Estimated by a model fitted to DFT

Task: estimate the ML-predicted r2SCAN+rVV10 result for Fd-3m YPt2(110) on top of P63/mmc Ti3SiC2(0001).
Answer: W_sep 4.36 J m-2